Estimates, from a fitted model

Yes — the room-temperature ML-estimated photoelectric work function of Cs2BeF4 is 3.32 eV. The ML-estimated φ of BaBi2O4 is of order 4.43 electron-volts.